- Ba2Bi (space group I4/mmm): ML-r2SCAN+rVV10 elastic modulus (E) 38.4 GPa
- Mg4Cd3Hg9Se16 (space group I-42m): ML-r2SCAN+rVV10 elastic modulus (E) 37.1 GPa
- Mg₃Cu₃GeAu₅ (space group C2/m, monoclinic): ML-DFT-r2SCAN elastic modulus (E) 79 GPa
- Au₁₀Sn₃In₁₅Ca₂₀Sr₈ (space group Cmmm, orthorhombic): ML-DFT-r2SCAN elastic modulus (E) 57 GPa